Task: estimate the ML-DFT-r2SCAN result for NdBi2O4At in P4/mmm.
Answer: effective mass of holes 0.65 m0

Task: estimate the ML-r²SCAN+rVV10 result for amorphous S17Se83 (remark: a learned potential made the glass).
Answer: mass per unit volume 3.83 g/cm3

Task: estimate the ML-DFT-r2SCAN result for the (101) surface of YHf3Si4 in Pm.
Answer: r²SCAN adsorption energy of H -0.57 eV

Task: estimate the ML-r²SCAN+rVV10 result for amorphous Ta54Ga46 oxide (remark: a learned potential made the glass).
Answer: mass per unit volume 6.57 g/cm3

Task: estimate the ML-DFT-r2SCAN result for monoclinic AgCa2AlSe4 in Cm.
Answer: static dielectric constant 12.2

Q: What does ML-r²SCAN+rVV10 with HSE06 band edges give for orthorhombic AlInN2 (100) [wurtzite (11-20)] covered by cubic ScPd3 (100) (remark: this method failed a lab check)?
A: The electron Schottky barrier is 0.77 eV.

Task: estimate the ML-r²SCAN with hybrid band edges result for AlBO3 on top of GaAs (remark: a learned potential made the glass; this method failed a lab check).
Answer: electron barrier height 3.31 eV

Task: estimate the ML-r²SCAN+U result for trigonal FeCrTeO6 in P-31c (at 300 K).
Answer: lattice thermal conductivity κ_pure of isotopically pure material 10.5 W/m-K

Q: What does ML-r²SCAN with HSE06 band edges give for LaPt5 on InGaP2(001) (remark: this method failed a lab check)?
A: The electron Schottky barrier is 0.86 eV.

Task: estimate the ML-DFT-HSE06 result for tetragonal BaInYSe4 in P4/nbm.
Answer: high-frequency dielectric constant 5.96

Q: What does ML-DFT-r2SCAN give for MnUSe3 in Cmcm?
A: The estimated band gap is 0.21 eV.

Q: What does ML-r²SCAN and r²SCAN+rVV10 give for orthorhombic RaLaAgOSe2 in Cmcm?
A: The static dielectric constant is 15.7.

Task: estimate the ML-r²SCAN+rVV10 with HSE06 band edges result for an orthorhombic perovskite NaMgF3 (001)/cubic Y3Al5O12 (110) heterostructure.
Answer: valence band step from the substrate to the film -2.99 eV

Q: What does an ML model of a learned potential give for Ge0.08As0.47Te0.16Se0.29 glass?
A: The density (d) is 4.59 g/cm3.

Q: What does ML-HSE06 + spin-orbit coupling give for the interface of AlxGa1−xSb (x = 0.625) with Hg0.3125Zn0.125Cd0.375Mg0.1875Se, coherently strained to (001)-oriented GaSb (remark: this method failed a lab check)?
A: The valence band step from the second layer to the first layer is 1.07 eV.

Task: estimate the ML-DD-RSH-CAM result for Pu on Na's site in NaBr·2H2O in P21/c (remark: further charges may be stable).
Answer: charge-state transition level (+/0) referenced to the VBM 7.05 eV

Q: What does ML-DFT-r2SCAN give for La3Ge2Br in P4/mmm?
A: The formation energy per atom is -1.27 eV per atom.

Q: What does ML-DFT-r2SCAN give for CaGe deposited on InAlAs2 (110)?
A: The interfacial energy per unit area (γ_int) is -0.27 J/m^2.

Task: estimate the ML-DFT-r2SCAN result for orthorhombic silver tetrafluoroaurate in Cmc2_1.
Answer: direction-averaged coefficient of linear thermal expansion (CLTE) at 300 K 22.0 ppm/°C

Task: estimate the ML-r²SCAN+rVV10 with HSE06 band edges result for a tetragonal AgYTe2 (001)/cubic ZnSe (110) heterostructure.
Answer: valence band step from the substrate to the film 0.89 eV

Q: What does ML-PBEsol+U give for monoclinic Tm5Tc2O12 in C2/m?
A: The static dielectric constant is 18.1.

Q: What does ML-r²SCAN+rVV10 give for orthorhombic GaTmS3 in Cmcm (remark: 4f levels left out)?
A: The estimated band gap is 1.43 eV.

Q: What does ML-DFT-r2SCAN give for the (210) facet of tetragonal W4Al in I4/m?
A: The work function Φ is 4.69 eV.

Q: What does an ML model of a learned potential give for Ge0.59Te0.41 glass?
A: The density (d) is 5.26 g/cm3.

Task: estimate the ML-DFT-r2SCAN result for tetragonal NaBaAgSiO4 in P-42_1m.
Answer: Tr(κL)/3 of the isotopically pure material at 300 K (BTE, r2SCAN functional) 1.63 W/m-K

Task: estimate the ML-DFT-r2SCAN result for the (332) facet of tetragonal CaGe(AsO4)2 in I-4m2 (from the bulk band edges).
Answer: ionization potential 8.00 eV

Q: What does ML-r²SCAN+U+rVV10 give for the (01-11) facet of trigonal BaPbCdF6 in P3m1?
A: The ionization potential is 6.95 eV.

Q: What does ML-DFT-HSE06 give for Ga0.26Si0.15Sb0.08Te0.2Se0.31 glass (remark: a learned potential made the glass)?
A: The estimated bandgap without tail states is 1.99 eV.

Task: estimate the ML-DFT-HSE06 result for fluorine on the oxygen site (F_{O}) in monoclinic barium gadolinium tantalate in P2_1/c (remark: further charges may be stable).
Answer: charge-state transition level (+/0) referenced to the VBM 4.94 eV

Task: estimate the ML-r²SCAN+rVV10 result for Pnma YScO3(110) on C2/m TaAs2(20-1) (remark: this method failed a lab check).
Answer: W_sep 1.23 J/m^2

Task: estimate the ML-r²SCAN+U result for NaV2F5 in Pmn21.
Answer: bulk elastic modulus 63 GPa

Q: What does ML-HSEsol give for rhombohedral GaVF6 in R-3?
A: The estimated band gap is 3.76 eV.